Neither calculated nor measured, every value below is a machine-learned model's estimate of what the named method would find. Some random noise has been added.

For the Mn_i defect at the interface between ZrGe and SiGe(110) (remark: an idealized interface), the segregation energy (dopant energy at the best interface site minus that inside the semiconductor) at the ML-predicted r2SCAN level of theory is -2.7 eV.
Turning to the Sb_Si substitutional defect at the boundary between SiGe(001) and a film of VGe₂ (CrSi2 type) (remark: an idealized interface), the ML-predicted r2SCAN interfacial segregation energy amounts to -1.2 eV.
Our ML-predicted r2SCAN estimate of the interfacial segregation energy for GdSi on Ge(001) with an interstitial cobalt atom at the interface (remark: an idealized interface) is -3.5 eV.
In ML-predicted r2SCAN, the best-site segregation energy (interface minus semiconductor interior) associated with germanium on the Si sublattice located at the Si(001)/Pb (fcc) boundary (remark: an idealized interface) is -0.2 eV.
We report the ML-predicted r2SCAN dopant segregation energy (best interface site relative to the semiconductor interior, negative if the interface is preferred) for interstitial platinum placed at the Y₂Au-on-SiGe(001) interface (remark: an idealized interface) as -2.75 eV.
For the bulk-to-interface transfer energy (dopant energy at the best interface site minus that in the semiconductor) for a single vanadium interstitial located at the Si(111)/YGe boundary (remark: an idealized interface), the ML-predicted r2SCAN value is -1.2 eV.
In the ML-predicted r2SCAN description of substitutional sulfur on the Si site sitting between the HfGe film and the Si(111) surface (remark: an idealized interface), the segregation energy (negative when the best interface site is more stable than a site inside the semiconductor) is about -2.84 eV.
The value we adopt for the ML-predicted r2SCAN segregation energy (best interface site versus semiconductor bulk, negative values favour pile-up) of an extra sulfur atom between lattice sites in the interfacial region of Be (hcp)/Ge(110) (remark: an idealized interface) is about -1.9 eV.
In the case of an interstitial molybdenum atom at the Si(001) face beneath a layer of WGe₂ (remark: an idealized interface), the segregation energy (dopant energy at the best interface site minus that inside the semiconductor) from ML-predicted r2SCAN is -2.2 eV.
The ML-predicted r2SCAN functional places the dopant segregation energy (positive if the dopant prefers the semiconductor interior to every interface site) for the a-Al₀.₆Ti₀.₄O₁.₇/Si(001) heterointerface hosting aluminum at a site normally held by Si (remark: an idealized interface; a learned potential made the glass) at -1.33 eV.
Note that the ML-predicted r2SCAN interfacial dopant segregation energy for an interstitial lithium atom placed at the Sc₂Pt-on-Si(111) interface (remark: an idealized interface) is -0.1 eV.
For the P_Si substitutional defect at the junction of a-Sc₀.₈Y₀.₂O₁.₅ and Si(001) (remark: an idealized interface; a learned potential made the glass), ML-predicted r2SCAN gives the segregation energy per dopant atom as about -0.6 eV.
